compound; functional; remark; result
Os3Lu in contact with a-Al2O3; ML-r²SCAN; "a learned potential made the glass; this method failed a lab check"; EWF 3.74 eV
amorphous tin scandium gallium oxide (Sc/(Sn+Sc+Ga) = 0.13, Ga/(Sn+Sc+Ga) = 0.12); ML-r²SCAN; a learned potential made the glass; low-frequency dielectric constant 14.7